ML-r2SCAN+rVV10 gives Si$_2$N$_2$O (100) (Cmc2$_1$) deposited on CuInTe$_2$ (110) (I$\bar{4}$2d) (remark: this method failed a lab check) a W$_{sep}$ of 1.57 J m-2.
ML-r2SCAN+rVV10 predicts that monoclinic Ge$_6$Sb$_3$I$_2$F (space group Cm) has a modulus of rigidity (G) of 17.6 GPa.
ML-r2SCAN+rVV10 and HSE06 gives C11H11F3N2O3S (space group P-1) an optical permittivity ε$_{opt}$ of 2.64.
ML-DFT (r2SCAN) gives amorphous sodium zirconium silicon oxide (Zr/(Na+Zr+Si) = 0.18, Si/(Na+Zr+Si) = 0.11) (remark: a learned potential made the glass) an ε$_s$ of 10.0.
ML-PBEsol+U gives monoclinic Ni$_2$Mn(BO$_3$)$_2$ (space group C2/m) a static dielectric constant ε$_0$ of 9.9.
ML-DFT (r2SCAN) gives monoclinic Ag$_2$Cu$_2$B$_{12}$O$_{21}$ (space group C2/c) a predicted band gap E$_g$ of 1.48 eV.
ML-r2SCAN+rVV10 gives Sc (0001)/antifluorite-structured Na$_2$O (111) (remark: this method failed a lab check) a W$_{sep}$ of 0.80 J m-2.
ML-r2SCAN+rVV10 predicts that triclinic C$_7$H$_6$ClNO$_5$ (space group P$\bar{1}$) has a predicted band gap E$_g$ of 2.83 eV.
ML-r2SCAN+rVV10 with HSE06 band edges predicts that Pnma CaSc2O4(001) on Pnma Sr3SiO(001), fit 2 has a barrier height for holes going from CaSc$_2$O$_4$ to Sr$_3$SiO of -4.67 eV.
ML-r2SCAN+rVV10 predicts that Al (111)/cubic perovskite-structured SrMoO$_3$ (110) (remark: this method failed a lab check) has a W$_{sep}$ of 1.75 J m-2.
ML-RPBE gives the (100) facet of orthorhombic molybdenum germanide (Mo$_{11}$Ge$_8$) (space group Pnma) an E$_{ad}$ of O using RPBE of -0.63 eV.
ML-DFT (r2SCAN) gives monoclinic zinc nickel selenide (Zn$_4$NiSe$_5$) (space group C2) a modulus of rigidity (G) of 26.6 GPa.